Machine-learning estimates for known or invented materials

We ran ML-r²SCAN+rVV10 with HSE06 band edges on a ZrSe$_{2}$ (0001) [P$\bar{3}$m1]/TeO$_{2}$ (101) [P4$_{1}$2$_{1}$2] junction and found that its valence band discontinuity ΔE$_{v}$ (positive if higher in ZrSe$_{2}$) is 0.96 eV. We ran ML-r²SCAN+rVV10 with HSE06 band edges on a Mg$_{3}$P$_{2}$O$_{8}$ (011) [P2$_{1}$/c]/Si (100) [Fd$\bar{3}$m] junction, coincidence cell 3 and found that its valence band discontinuity ΔE$_{v}$ (positive if higher in Mg$_{3}$P$_{2}$O$_{8}$) is -4.32 eV. When a Sc$_{2}$Se$_{3}$ (001) [Fddd]/RbLaSe$_{2}$ (10$\bar{1}$4) [R$\bar{3}$m] junction is calculated with ML-r²SCAN+rVV10 with HSE06 band edges, the valence band discontinuity ΔE$_{v}$ (positive if higher in Sc$_{2}$Se$_{3}$) is 0.59 eV. We ran ML-r²SCAN+rVV10 with HSE06 band edges on an InGaSb$_{2}$ (100) [P$\bar{4}$m2] [zincblende (110)]/Ta$_{2}$O$_{5}$ (110) [C2/c] junction and found that its valence band discontinuity ΔE$_{v}$ (positive if higher in InGaSb$_{2}$) is 3.28 eV.